Approximate values from a learned model for possibly hypothetical materials (not first-principles results)

1. CdCa₃Se₃O (#31): ML-r2SCAN hole effective mass mh* 1.32 m_e
2. LiTlUS₃ (lithium thallium uranium sulfide) (#63): ML-r²SCAN, without spin-orbit coupling, averaged at 300 K, over all directions average effective mass of holes 6.5 m_e
3. CsLiN₂H₄ (#154): ML-r2SCAN hole effective mass mh* 4.6 m_e
4. ScFeP6O18 (Cmmm): ML-r2SCAN hole effective mass mh* 7.2 m_e
5. C₉H₆N₂O₂Mo (#2): ML-r²SCAN+rVV10 hole effective mass mh* 10.3 m_e
6. TlBr2 (I41/a): ML-r²SCAN+rVV10 hole effective mass mh* 3.3 m_e
7. BaLa₂CrO₅ (barium lanthanum chromium oxide) (#71): ML-r²SCAN+U hole effective mass mh* 6.3 m_e
8. In₄ZrCeCa₂N₈ (#84): ML-r²SCAN, without spin-orbit coupling, averaged at 300 K average effective mass of holes 1.32 m_e
9. Cs₂LiTiSb₂ (cesium lithium titanium antimonide) (#72): ML-r²SCAN+rVV10 hole effective mass mh* 11.9 m_e
10. K₃TbBr₆ (potassium terbium bromide) (#14): ML-r²SCAN+rVV10 hole effective mass mh* 8.3 m_e
11. HgZn₂Tl₃YbF₁₂ (#164): ML-r2SCAN hole effective mass mh* 5.4 m_e
12. In₅Mg₅Rb₃Cs₂F₃₀ (#1): ML-r2SCAN hole effective mass mh* 31.9 m_e
13. Cd3BeSe4 (I-42m): ML-r2SCAN hole effective mass mh* 0.75 m_e
14. Re₂InMgRbH₈N₈ (#19): ML-r2SCAN hole effective mass mh* 10.5 m_e
15. Bi5Nb2O12 (C2/m): ML-r2SCAN hole effective mass mh* 3.9 m_e
16. C15H14N2OSe (P-1): ML-r²SCAN+rVV10 hole effective mass mh* 7.8 m_e
17. RbC₃BO₈ (#5): ML-r2SCAN hole effective mass mh* 13.0 m_e
18. Zr₃Ni₄Bi₂As₂ (zirconium nickel bismuth arsenide) (#121): ML-r2SCAN hole effective mass mh* 0.81 m_e
19. CsI5 (Cm): ML-r²SCAN+rVV10 hole effective mass mh* 1.00 m_e
20. SnCdAg₂Se₂S₂ (#42): ML-HSE06+SOC hole effective mass mh* 0.59 m_e
21. CuMg14AlO16 (Pmmm): ML-r2SCAN hole effective mass mh* 4.8 m_e
22. NaPtIO6 (P312): ML-r2SCAN hole effective mass mh* 5.9 m_e
23. Cs₂Rb₂PuO₄ (cesium rubidium plutonium oxide) (#15): ML-r²SCAN+rVV10 hole effective mass mh* 13.4 m_e
24. RbBaNpO₄ (rubidium barium neptunium oxide) (#107): ML-r2SCAN hole effective mass mh* 3.3 m_e